Machine-learning estimates, not calculations

Task: estimate the ML-predicted r2SCAN+rVV10 result for Cmcm CaPtO3(010) on Pmn21 Cu3AsS4(110).
Answer: work of separation (WoS) 1.2 J m⁻²

Task: estimate the ML-predicted r2SCAN+rVV10 result for SrNb₄O₆(001) on top of Nb₃Te(100).
Answer: work of separation (WoS) 1.7 J m⁻²

Task: estimate the ML-predicted r2SCAN+rVV10 result for P-3m1 MgBe2N2(0001) on R3m InSe(0001).
Answer: work of separation (WoS) 0.3 J m⁻²

Task: estimate the ML-predicted r2SCAN+rVV10 result for LiPd(10-11) on top of LaTe(100).
Answer: work of separation (WoS) 1.7 J m⁻²

Q: What does ML-predicted r2SCAN+rVV10 give for Ag(110) on top of Nb₅Si₃(110)?
A: The work of separation (WoS) is 2.7 J m⁻².

Task: estimate the ML-predicted r2SCAN+rVV10 result for TaAs(101) on top of Mo₃B₂(201).
Answer: work of separation (WoS) 3.7 J m⁻²

Q: What does ML-predicted r2SCAN+rVV10 give for Cu₆Sn₅(100) on top of GaF₃(10-14) (remark: this method failed a lab check: work of separation)?
A: The work of separation (WoS) is 0.6 J m⁻².

Task: estimate the ML-predicted r2SCAN+rVV10 result for Al₃Sc(111) on scheelite-type LiYF₄(112) (remark: this method failed a lab check: a work of adhesion's change between two substrates).
Answer: interfacial cleavage energy 0.5 J m⁻²

Task: estimate the ML-predicted r2SCAN+rVV10 result for Sr₃SiO(010) on top of NaI(100).
Answer: work of separation (WoS) 0.5 J m⁻²

Q: What does ML-predicted r2SCAN+rVV10 give for RuAl(110) on top of MgRh₂O₄(110) (remark: this method failed a lab check: work of separation)?
A: The work of separation (WoS) is 3.4 J m⁻².

Task: estimate the ML-predicted r2SCAN+rVV10 result for Co₂MnGe(110) on top of Al(100).
Answer: work of separation (WoS) 3.4 J m⁻²

Task: estimate the ML-predicted r2SCAN+rVV10 result for TaC(100) on top of LaCd(110).
Answer: work of separation (WoS) 1.9 J m⁻²

Task: estimate the ML-predicted r2SCAN+rVV10 result for AgMg(110) on FeSi-type RhSi(110) (remark: this method has passed no lab check, and failed one on pairs that react).
Answer: interfacial cleavage energy 2.3 J m⁻²

Task: estimate the ML-predicted r2SCAN+rVV10 result for NdCd(100) on top of NiWO₄(120) (remark: this method failed a lab check: work of separation).
Answer: work of separation (WoS) 3.3 J m⁻²

Task: estimate the ML-predicted r2SCAN+rVV10 result for Tc(10-11) on top of Ba₃P₂O₈(0001) (remark: this method failed a lab check: work of separation).
Answer: work of separation (WoS) 0.8 J m⁻²

Task: estimate the ML-predicted r2SCAN+rVV10 result for TlInS₂(0001) on top of rhombohedral InSe(0001).
Answer: work of separation (WoS) 0.2 J m⁻²

Task: estimate the ML-predicted r2SCAN+rVV10 result for MgMoN₂(10-12) on top of SrHBr(001).
Answer: work of separation (WoS) 0.6 J m⁻²

Task: estimate the ML-predicted r2SCAN+rVV10 result for Pt(111) on C-terminated antiperovskite-type Ti₃AlC(001) (remark: this method has passed no lab check, and failed one on pairs that react).
Answer: interfacial cleavage energy 4.7 J m⁻²

Task: estimate the ML-predicted r2SCAN+rVV10 result for YGe(010) on top of Pt₂B(0001).
Answer: work of separation (WoS) 3.2 J m⁻²

Q: What does ML-predicted r2SCAN+rVV10 give for Ti₃Se₄(10-10) on top of PbO(100) (remark: this method failed a lab check: work of separation)?
A: The work of separation (WoS) is 0.8 J m⁻².

Task: estimate the ML-predicted r2SCAN+rVV10 result for WC(10-11) on top of FeSe₂(001) (remark: this method failed a lab check: work of separation).
Answer: work of separation (WoS) 2.9 J m⁻²

Q: What does ML-predicted r2SCAN+rVV10 give for TaRu(110) on top of Sn(100)?
A: The work of separation (WoS) is 2.8 J m⁻².

Task: estimate the ML-predicted r2SCAN+rVV10 result for I4/mcm W2B(001) on Im-3m Li(100).
Answer: work of separation (WoS) 2.5 J m⁻²

Task: estimate the ML-predicted r2SCAN+rVV10 result for Co(0001) on CrB-type YSi(010) (remark: this method has passed no lab check, and failed one on pairs that react).
Answer: interfacial cleavage energy 2.7 J m⁻²

Q: What does ML-predicted r2SCAN+rVV10 give for Ni₃S₂(10-11) on top of Li₃Sb(100) (remark: this method failed a lab check: work of separation)?
A: The work of separation (WoS) is 1.1 J m⁻².

Task: estimate the ML-predicted r2SCAN+rVV10 result for InS(100) on top of Cu₃TaTe₄(100).
Answer: work of separation (WoS) 0.4 J m⁻²

Task: estimate the ML-predicted r2SCAN+rVV10 result for Ta(100) on top of tetragonal GeO₂(100) (remark: this method failed a lab check: work of separation).
Answer: work of separation (WoS) 3.8 J m⁻²

Task: estimate the ML-predicted r2SCAN+rVV10 result for tetragonal MoO₂(100) on top of LuMg(110).
Answer: work of separation (WoS) 3.1 J m⁻²

Q: What does ML-predicted r2SCAN+rVV10 give for Nb₃Sn(111) on top of LaGa₂(0001)?
A: The work of separation (WoS) is 3.7 J m⁻².

Q: What does ML-predicted r2SCAN+rVV10 give for MoP(10-11) on top of MgPd(110)?
A: The work of separation (WoS) is 2.9 J m⁻².

Q: What does ML-predicted r2SCAN+rVV10 give for Co₂B(110) on top of SrMg₂N₂(0001) (remark: this method failed a lab check: work of separation)?
A: The work of separation (WoS) is 1.8 J m⁻².

Task: estimate the ML-predicted r2SCAN+rVV10 result for ZrRu(111) on top of CaGa₂As₂(10-14) (remark: this method failed a lab check: work of separation).
Answer: work of separation (WoS) 2.6 J m⁻²